formula, space group, theory, estimated band gap [eV]
Sr₈ZnNi₃Ag₃Ir, Pmm2, ML-r2SCAN meta-GGA, 0.0